# Values estimated by a neural network for possibly hypothetical materials (not simulated directly)

Task: estimate the ML-r2SCAN+rVV10 and r2SCAN result for Cr(OH)₂ [P-3m1].
Answer: intensity of the strongest IR band 2285 km/mol

Task: estimate the ML-r²SCAN result for Ba2Sc(PO4)2 [C2/m].
Answer: intensity of the strongest IR band 2353 km/mol